Within ML-r2SCAN, the neutral V_Pt defect in Pt2Zn3 (Pnma, No. 62) (Pt-rich) is found to have a unrelaxed formation energy of 1.78 eV.